Approximate values from a learned model for possibly hypothetical materials.

Within ML-r2SCAN+rVV10, a monoclinic LaBiTe₃(110) slab (#11) (from the bulk band edges) is found to have an IP of 5.3 eV.

Within ML-r2SCAN, amorphous SiO2/HfO2 with an oxide layer of 50% Ca and 50% Ra (remark: a learned potential made the glass; this method failed a lab check; the HfO2 is largely crystalline) is found to have a Vth shift of -1.05 V.

a monoclinic Na₄W₂O₆S₂·3H₂O(10-1) slab (#15) (from the bulk band edges) was studied in ML-HSE06, where its IP equals 6.8 eV.

Within ML-r2SCAN, a trigonal SnLuZnSb₃(10-10) slab (#156) is found to have a surface energy σ of 0.5 J/m^2.

Within ML-r2SCAN, amorphous 46SiO₂–39.1MgO–14.9Al₂O₃ (mol%) (remark: a learned potential made the glass) is found to have a static relative permittivity εr of 7.0.

Ba2CuAuAs2 (P-6m2) was studied in ML-r2SCAN+rVV10, where its bulk modulus K equals 61 GPa.

a cubic NiSi(100) slab (#198) was studied in ML-r2SCAN, where its surface energy σ equals 0.8 J/m^2.

Within ML-r2SCAN+rVV10, amorphous 42.1Y₂O₃–23.1P₂O₅–34.7SiO₂ (mol%) (remark: a learned potential made the glass) is found to have a density of 4.0 g cm⁻³.

triclinic Ti₂Zr₃HfO₆ (#1) was studied in ML-r2SCAN+rVV10, where its estimated band-gap energy equals 0.0 eV.

Within ML-r2SCAN+U, a cubic Fe₃CaO₄(110) slab (#223) is found to have a surface energy σ of 1.1 J/m^2.

a Be₃La electrode on a-ZrO₂ was studied in ML-r2SCAN (remark: a learned potential made the glass; this method failed a lab check), where its effective work function equals 3.6 eV.

orthorhombic VSrKSe₄ (#62) was studied in ML-r2SCAN, where its effective mass of a hole (m*h) equals 1.0 m_e.

monoclinic Th₂As₂Sb (#12) was studied in ML-HSE06, where its enthalpy of formation equals -1.3 eV/atom.

Within ML-GW (G0W0@HSE06), CsAg2NbSe4 (Cm) is found to have an estimated band-gap energy of 2.8 eV.

amorphous 47.9Al₂O₃–20.2La₂O₃–21.8HfO₂–10.1SiO₂ (mol%) was studied in ML-r2SCAN+rVV10 (remark: a learned potential made the glass), where its density equals 4.9 g cm⁻³.

a Pt₃Pb/AlGaAs₂(001) Schottky contact was studied in ML-r2SCAN, where its specific interfacial energy equals -0.5 J/m^2.

Within ML-r2SCAN+rVV10, C14H7N4O12Rb (P-1) is found to have an estimated band-gap energy of 2.2 eV.

Within an ML model of a learned potential, amorphous Si35La26Al23Mg16 oxide is found to have a density of 3.8 g cm⁻³.

A neutral zinc vacancy (Vac_Zn) in orthorhombic PtZn₂V₂ (#71) (in the zinc-rich limit) was studied in ML-r2SCAN, where its energy of formation equals 1.6 eV.

Within ML-r2SCAN, a-Si₀.₅₁Sr₀.₄₉O₁.₀₀₇N₀.₃₃₆ (remark: a learned potential made the glass) is found to have an estimated electronic band gap taking tail states into account of 3.0 eV.

amorphous Sb29Te38Se33 was studied in ML-r2SCAN+rVV10 (remark: a learned potential made the glass), where its density equals 5.5 g cm⁻³.

a-Ga₄₉Te₄₀Se₁₁ was studied in ML-r2SCAN+D3 (remark: a learned potential made the glass), where its estimated electronic band gap ignoring tail states equals 1.5 eV.

Within ML-r2SCAN, Ag and Hf on each other's sites in LaAgHf (Pnma) (charge: 0) is found to have an energy cost of swapping two nearby atoms of 0.8 eV.

Lithium diffusing interstitially in monoclinic SnLiS₂F (#11) (ion charge: 1, path: the easiest) was studied in ML-r2SCAN+rVV10 on a learned potential's paths, where its activation barrier for hopping equals 0.4 eV.